Estimates, from a fitted model

Columns: ML-estimated point of fusion [kelvin]; ML-estimated enthalpy of formation ΔH_f [eV/atom]; ML-estimated volume modulus [GPa]; ML-estimated hardness [GPa]; ML-estimated Debye temperature Θ_D [kelvin]
Rh2W3O12, 1497 -1.75 66 7.4 314
Cr0.94Fe0.06, 1963 0.08 174 6.8 609
GdK3Br6, 949 -2.10 15.7 0.488 149
LuTlO2, 1716 -2.59 96 4.24 246
Er2MgTe4, 1588 -1.40 42.8 2.07 178
MoIr5 (#65), 2531 -0.18 341 4.90 416
HfMg, 1434 -0.01 66 1.46 259
AsGe2, 895 -0.03 47.9 3.56 288
PtBr2 (platinum(II) bromide), 677 -0.32 18.6 0.95 123
Ba4Cl6Se, 1287 -2.80 31.9 0.97 208
HfPr2Cs2I12, 902 -1.53 10.9 0.75 98.7
Mg0.6Ge0.4Cu2, 1139 -0.16 105 5.2 352
RuCaI6, 668 -0.72 11.6 1.12 115
K3Sb2I9, 772 -0.88 12.6 0.457 119
Fm-3m NdTl3I6, 772 -1.04 15.0 0.496 97.9
Tb2Ti2Se7, 1486 -1.60 70 2.71 243